KHg3Ta4O12 [Im-3]; ML-DFT (r2SCAN); estimated E_gap 0.0 eV
a-ZrO2 covered by W3La; ML-DFT (r2SCAN) (remark: a learned potential made the glass); unrelaxed work of separation 3.0 J/m^2